Surrogate-model predictions

Within ML-estimated HSE06, the nearest-neighbour configuration of Ba at a site normally held by Hf and As occupying one O site in monoclinic HfO2 (remark: shallow levels aren't counted) is found to have a +3/+1 transition level relative to the CBM (downward) of 3.37 eV. Within surrogate HSE06, vanadium (V, which isn't a vacancy) on Si's site next to vanadium (V, which isn't a vacancy) on Si's site in 4H-SiC [P63mc] (remark: shallow levels aren't counted) is found to have a (0/+) charge transition level above the VBM of 0.93 eV.